Surrogate-model predictions

Crystal  Theory  Remark  Work of separation [J/m²]
P63/m Ti3Se4(10-10) grown on P21/m ZrS3(001)  ML-estimated r2SCAN+rVV10  this method failed a lab check: work of separation  1.1
P4/mmm CoPt(101) on P63/mcm Sc5Si3(10-10)  ML-estimated r2SCAN+rVV10  -  4.1